According to ML-r2SCAN, a neutral yttrium-site vacancy in AgRu3Y4 (space group P4/mmm) (Y-rich) has an energy of formation of 3.36 eV.
At the ML-r2SCAN level, a neutral oxygen-site vacancy in IrMnCa2O6 (space group P21/c) (O-rich) shows an energy of formation of 3.39 eV.